Machine-learning estimates, not calculations

{"compound": "monoclinic HfO2", "system": "Y on Hf's site next to interstitial O", "method": "surrogate HSE06", "binding energy at E_F = mid-gap [eV]": -0.07}
{"compound": "3C-SiC", "space_group": "F-43m", "system": "Cl on C's site next to a vacancy of C", "method": "ML-predicted HSE06", "complex binding energy for total charge +5 [eV]": -1.91}
{"compound": "monoclinic ZrO2", "system": "Li on Zr's site next to interstitial Cl", "method": "surrogate HSE06", "binding energy (positive if they attract) (Li_Zr(-1) + Cl_i(+1) → Li_Zr–Cl_i(0)) [eV]": 1.98}
{"compound": "α-Al2O3", "system": "Zn replacing an Al atom beside Fe on the Al site", "method": "surrogate HSE06", "reaction energy gain for Fe_Al(+2) + Zn_Al(0) → Fe_Al–Zn_Al(+2) [eV]": 0.25}